Estimates for ideal, clean interfaces

hexagonal Hf5Ge3 (0001) deposited on hexagonal La (0001) was studied in ML-estimated r2SCAN+rVV10, where its work of separation (WoS) equals 2.45 J/m^2.

cubic TaN (100) deposited on orthorhombic AlGaN2 (110) [wurtzite (10-10)] was studied in ML-estimated r2SCAN+rVV10 (remark: this method failed a lab check: work of separation), where its work of separation (WoS) equals 2.32 J/m^2.

Within ML-estimated r2SCAN+rVV10, cubic TmAu (100) deposited on cubic BaZrO3 (110) (remark: this method failed a lab check: work of separation) is found to have a work of separation (WoS) of 1.87 J/m^2.

cubic RuAl (110) deposited on zinc-blende BN (110) was studied in ML-estimated r2SCAN+rVV10 (remark: this method failed a lab check: work of separation), where its work of separation (WoS) equals 2.36 J/m^2.

P-6m2 NbN(10-10) on I4/mcm W2B(101) was studied in ML-estimated r2SCAN+rVV10, where its work of separation (WoS) equals 3.63 J/m^2.

P6/mmm YB2(10-10) on P63/mmc Tm(10-10) was studied in ML-estimated r2SCAN+rVV10, where its work of separation (WoS) equals 4.13 J/m^2.

Pm-3m CoAl(110) on Pm-3m LuMg(100) was studied in ML-estimated r2SCAN+rVV10, where its work of separation (WoS) equals 3.25 J/m^2.

Within ML-estimated r2SCAN+rVV10, cubic ZrIr3 (100) deposited on hexagonal MoC (10-11) is found to have a work of separation (WoS) of 4.91 J/m^2.

Mn5Si3-type Y5Si3 (10-10) deposited on cubic NaBr (100) was studied in ML-estimated r2SCAN+rVV10 (remark: this method failed a lab check: work of separation), where its work of separation (WoS) equals 0.54 J/m^2.

C49 ZrSi2 (001) deposited on CsCl-type TiTc (110) was studied in ML-estimated r2SCAN+rVV10, where its work of separation (WoS) equals 4.05 J/m^2.

Within ML-estimated r2SCAN+rVV10, orthorhombic PbCl2 (100) deposited on cubic GaSb (110) is found to have a work of separation (WoS) of 0.43 J/m^2.

Within ML-estimated r2SCAN+rVV10, scheelite-type CaZnF4 (001) deposited on columbite-type CaNb2O6 (010) is found to have a work of separation (WoS) of 1.27 J/m^2.

Pm-3m TiRe(100) on Fm-3m InTe(100) was studied in ML-estimated r2SCAN+rVV10, where its work of separation (WoS) equals 2.86 J/m^2.

Within ML-estimated r2SCAN+rVV10, La (001) in contact with pseudobrookite-structured Ta3N5 (011) (remark: this method failed its lab check) is found to have an interfacial cleavage energy of 2.52 J/m^2.

cubic CdTe (110) deposited on SiC (110) (F-43m) was studied in ML-estimated r2SCAN+rVV10, where its work of separation (WoS) equals 0.96 J/m^2.

Within ML-estimated r2SCAN+rVV10, cubic ScSb (100) deposited on face-centered cubic Al (111) is found to have a work of separation (WoS) of 1.08 J/m^2.

Be (0001) in contact with B-terminated aluminium diboride-structured YB2 (0001) was studied in ML-estimated r2SCAN+rVV10 (remark: this method has passed no lab check, and failed one on pairs that react), where its interfacial cleavage energy equals 4.35 J/m^2.

Within ML-estimated r2SCAN+rVV10, hexagonal MgB2 (10-11) deposited on cubic ScPd3 (100) is found to have a work of separation (WoS) of 3.29 J/m^2.

Within ML-estimated r2SCAN+rVV10, cubic Co3O4 (100) deposited on rhombohedral Ba2NF (10-14) is found to have a work of separation (WoS) of 2.61 J/m^2.

orthorhombic PtGe (001) deposited on mullite-type Bi2Al4O9 (010) was studied in ML-estimated r2SCAN+rVV10 (remark: this method failed a lab check: work of separation), where its work of separation (WoS) equals 0.68 J/m^2.

Within ML-estimated r2SCAN+rVV10, rhombohedral CaCN2 (11-20) deposited on orthorhombic SrHfO3 (001) is found to have a work of separation (WoS) of 1.43 J/m^2.

Within ML-estimated r2SCAN+rVV10, monoclinic Ga2O3 (100) deposited on tetragonal Ba2ZrO4 (001) is found to have a work of separation (WoS) of 0.92 J/m^2.

cubic HoTl (110) deposited on cubic Ba3SnO (100) was studied in ML-estimated r2SCAN+rVV10, where its work of separation (WoS) equals 1.42 J/m^2.

tetragonal Nb3Si2 (110) deposited on trigonal PtS2 (0001) was studied in ML-estimated r2SCAN+rVV10 (remark: this method failed a lab check: work of separation), where its work of separation (WoS) equals 2.45 J/m^2.

Within ML-estimated r2SCAN+rVV10, Pd (111) in contact with wolframite-structured MgWO4 (−111) (remark: this method failed a lab check: a work of adhesion's change between two substrates) is found to have an interfacial cleavage energy of 0.96 J/m^2.

tetragonal Zr2Si (101) deposited on tetragonal TiAl3 (112) was studied in ML-estimated r2SCAN+rVV10, where its work of separation (WoS) equals 2.94 J/m^2.

orthorhombic HfSi (001) deposited on bct In (001) was studied in ML-estimated r2SCAN+rVV10, where its work of separation (WoS) equals 1.76 J/m^2.

fcc Cu (100) deposited on B2 TbZn (111) was studied in ML-estimated r2SCAN+rVV10, where its work of separation (WoS) equals 2.74 J/m^2.

TiAl (101) in contact with β-NaFeO2-structured MgSiN2 (100) was studied in ML-estimated r2SCAN+rVV10 (remark: this method failed its lab check), where its interfacial cleavage energy equals 2.6 J/m^2.

Within ML-estimated r2SCAN+rVV10, P4/mbm Nb3Si2(100) on Pm-3m MgAg(110) is found to have a work of separation (WoS) of 2.31 J/m^2.

tetragonal SrMoO4 (001) deposited on tetragonal MgAs4 (100) was studied in ML-estimated r2SCAN+rVV10, where its work of separation (WoS) equals 0.4 J/m^2.

P63/mmc Nb2GaC(10-10) on P42/mnm SnO2(110) was studied in ML-estimated r2SCAN+rVV10 (remark: this method failed a lab check: work of separation), where its work of separation (WoS) equals 1.96 J/m^2.